Calculated results with some random noise added

| compound | symmetry | case | method | remark | result |
|---|---|---|---|---|---|
| ZB GaAs | - | complex of a sulfur-for-arsenic substitution and a copper-for-gallium substitution | approximate HSE06 hybrid DFT | - | binding energy (positive if they attract) (Cu_Ga(-2) + S_As(+1) → Cu_Ga–S_As(-1)) 0.91 eV |
| monoclinic HfO2 | - | complex of the oxygen self-interstitial and a titanium-for-hafnium substitution | approximate HSE06 hybrid DFT | - | binding energy (positive if they attract) (Ti_Hf(0) + O_i(+1) → Ti_Hf–O_i(+1)) 0.7 eV |
| θ-Al2O3 | - | complex of an aluminum vacancy and a magnesium-for-aluminum substitution | approximate HSE06 hybrid DFT | Mg_Al–v_Al can rearrange into a lower defect | binding energy (positive if they attract) (Mg_Al(-1) + v_Al(-1) → Mg_Al–v_Al(-2)) -0.12 eV |
| wurtzite ZnO | No. 186 | complex of a silicon-for-zinc substitution and a sulfur-for-oxygen substitution | approximate HSE06 hybrid DFT | - | binding energy (positive if they attract) (between neutral defects) -1.16 eV |